Machine-learning estimates, not calculations

When a complex of gold at a silicon site and barium replacing a silicon atom in diamond cubic Si [Fd-3m] is calculated with surrogate HSE06, the binding energy (attraction positive) for Au_Si(0) + Ba_Si(+1) → Au_Si–Ba_Si(+1) is 2.11 eV.

When the nearest-neighbour configuration of substitutional Na on the Ga site and a vacancy left by a missing As atom in In0.5Ga0.5As, with In and Ga in alternate (001) planes (the real alloy is mostly random) is calculated with ML-estimated HSE06, the binding energy (positive if they attract) (between neutral defects) is 1.8 eV.

We ran surrogate r2SCAN on the +1 state of diffusing Ru interstitials in ZnO [P63mc] (wurtzite) and found that its rate-limiting migration barrier is 0.83 eV.

We ran surrogate HSE06 on La on Al's site next to Y on Al's site in w-AlN and found that its complex binding energy for total charge +1 is 0.04 eV.

We ran estimated HSE06 on the Ti-on-Ga substitution in the first coordination shell of one Na atom in an interstitial position in wurtzite GaN and found that its reaction energy gain for Ti_Ga(0) + Na_i(+1) → Ti_Ga–Na_i(+1) is 0.17 eV.

When Fe at a site normally held by Ga with Ga on the As sublattice as its nearest neighbour in zinc-blende GaAs is calculated with surrogate HSE06 (remark: shallow levels aren't counted), the (+1/0) level measured from the valence band maximum is 0.27 eV.

We ran ML-estimated HSE06 on Ba on In's site next to Y on In's site in InGaZnO4 [P2/m] (an ordered alloy) (remark: shallow levels aren't counted) and found that its position of the 0/-1 level above the VBM is 0.78 eV.

When the P-on-O substitution and the Na-on-Hf substitution side by side in o-HfO2 [Pca21] is calculated with estimated HSE06, the binding energy of the +4 complex is 4.81 eV.